Estimated by a model fitted to DFT

## alpha-Al2O3 in R-3c, vacancy of O next to interstitial Mn
ML-predicted HSE06 hybrid DFT results
remark: shallow levels aren't counted
trap level E_t − E_v (+5/+6): 0.08 eV

## monoclinic ordered Hf₀.₅Zr₀.₅O₂ in Pc, B-for-Zr substitution next to a Ti-for-Hf substitution, ordered alloy phase
estimated HSE06 hybrid DFT results
remark: shallow levels aren't counted
trap level E_t − E_v (0/+1): 0.84 eV

## h-BN in P63/mmc, Ti on B's site next to interstitial Fe
ML-predicted HSE06 hybrid DFT results
remark: shallow levels aren't counted
trap level E_t − E_v (−1/0): 4.55 eV

## monoclinic zirconium dioxide in P2₁/c, vacancy-mediated Al diffusion on the Zr sublattice, charge state -5
surrogate HSE06 hybrid DFT results
migration barrier: 2.26 eV

## SiGe in F-43m, Ba migration by the interstitial mechanism, ordered zinc-blende, charge +2
ML-HSE06 hybrid DFT results
migration barrier: 1.6 eV

## α-quartz germania, Na-for-Ge substitution next to interstitial O
ML-predicted HSE06 hybrid DFT results
remark: shallow levels aren't counted
trap level E_t − E_v (−3/−2): 4.39 eV

## 2H-tungsten diselenide, Si-for-Se substitution next to interstitial O
ML-estimated HSE06 hybrid DFT results
remark: shallow levels aren't counted
trap level E_t − E_v (−1/0): 0.92 eV

## SiC in P63mc, N migration by the vacancy mechanism, 4H, on Si's site, paired with a vacancy of Si, charge -1
ML-HSE06 hybrid DFT results
migration barrier: 6.78 eV

## cuprite copper(I) oxide, Cd-for-Cu substitution next to a N-for-O substitution
ML-estimated HSE06 hybrid DFT results
binding energy (neutral defects, positive means attraction): 1.92 eV

## m-hafnia, Lu-for-Hf substitution next to a Mg-for-Hf substitution
ML-estimated HSE06 hybrid DFT results
binding energy (neutral defects, positive means attraction): 0.86 eV

## zinc-blende AlAs in F-43m, In on Al's site next to Mg on Al's site
surrogate HSE06 hybrid DFT results
binding energy ((In_Al-Mg_Al) (q = -1) from In_Al (q = 0) + Mg_Al (q = -1), positive means attraction): -0.01 eV

## cadmium telluride, F-for-Te substitution next to interstitial Be
ML-estimated HSE06 hybrid DFT results
remark: shallow levels aren't counted
trap level E_t − E_v (+1/+3): 0.63 eV

## β-gallium(III) oxide in C2/m, Ga vacancy defect next to interstitial Ni
surrogate HSE06 hybrid DFT results
remark: shallow levels aren't counted
trap depth E_c − E_t (+1/+2): 3.44 eV

## gallium arsenide, Si-for-Ga substitution next to interstitial Li
surrogate HSE06 hybrid DFT results
binding energy ((Si_Ga-Liᵢ) (q = +2) from Si_Ga (q = +1) + Liᵢ (q = +1), positive means attraction): -0.38 eV

## InGaZnO4 in P2/m, Sc on In's site next to Si on In's site, an ordered alloy
ML-HSE06 hybrid DFT results
binding energy (Fermi level at the conduction band minimum, positive means attraction): 0.12 eV

## rutile titanium dioxide in P4₂/mnm, Si-for-Ti substitution next to a Zr-for-Ti substitution
estimated HSE06 hybrid DFT results
binding energy (neutral defects, positive means attraction): -0.03 eV

## 2H-MoS2 in P63/mmc, interstitial H next to interstitial Na
surrogate HSE06 hybrid DFT results
binding energy ((Hᵢ-Naᵢ) (q = 0) from Hᵢ (q = -1) + Naᵢ (q = +1), positive means attraction): 0.83 eV

## zinc-blende InP in F-43m, B on In's site next to Be on In's site
surrogate HSE06 hybrid DFT results
binding energy ((B_In-Be_In) (q = +1) from B_In (q = 0) + Be_In (q = -1) + 2 h⁺, positive means attraction): -0.03 eV

## zinc-blende boron arsenide in F-43m, vacancy-mediated Nb diffusion on the B sublattice, charge state -1
surrogate HSE06 hybrid DFT results
migration barrier: 3.99 eV

## low quartz (silica), Hf-for-Si substitution next to a Nb-for-Si substitution
surrogate HSE06 hybrid DFT results
binding energy (Fermi level at the valence band maximum, positive means attraction): 0.13 eV

## titanium nitride, vacancy-mediated Ru diffusion on the N sublattice
ML-predicted r2SCAN meta-GGA results
migration barrier: 3.79 eV

## C in Fd-3m, Cd on C's site next to Mg on C's site
ML-estimated HSE06 hybrid DFT results
remark: shallow levels aren't counted
trap level E_t − E_v (−2/−1): 4.1 eV

## zinc oxide, Te-for-O substitution next to a Zn vacancy defect
ML-predicted HSE06 hybrid DFT results
binding energy (neutral defects, positive means attraction): 3.75 eV

## silicon, Mo on a lattice site next to N on a lattice site
surrogate HSE06 hybrid DFT results
binding energy (neutral defects, positive means attraction): 1.86 eV

## wurtzite beryllium oxide in P6₃mc, Sb hopping between interstitial positions, charge state +5
ML-r2SCAN meta-GGA results
migration barrier: 4.11 eV

## β-silicon nitride in P6₃/m, Ta-for-Si substitution next to interstitial Li
ML-HSE06 hybrid DFT results
remark: shallow levels aren't counted
trap level E_t − E_v (−2/−1): 4.94 eV

## garnet YAG in Ia-3d, B hopping between interstitial positions, charge state -1
ML-predicted r2SCAN meta-GGA results
migration barrier: 1.2 eV

## aluminum nitride, Nb-for-Al substitution next to an Al vacancy defect
ML-predicted HSE06 hybrid DFT results
remark: shallow levels aren't counted
trap level E_t − E_v (−1/0): 1.98 eV

## C-type yttria, P-for-Y substitution next to an O vacancy defect
surrogate HSE06 hybrid DFT results
remark: shallow levels aren't counted
trap level E_t − E_v (−3/−2): 5.04 eV

## magnesium oxide, C-for-Mg substitution next to an O-on-Mg antisite
estimated HSE06 hybrid DFT results
remark: shallow levels aren't counted
trap depth E_c − E_t (+3/+4): 5.28 eV

## rhombohedral LAO, C-for-La substitution next to interstitial K
ML-estimated HSE06 hybrid DFT results
binding energy (Fermi level at the conduction band minimum, positive means attraction): 2.09 eV

## orthorhombic disilicon dinitride oxide in Cmc2₁, Be-for-Si substitution next to a Ga-for-N substitution
ML-predicted HSE06 hybrid DFT results
binding energy ((Be_Si-Ga_N) (q = -1) from Be_Si (q = -2) + Ga_N (q = +1), positive means attraction): 2.68 eV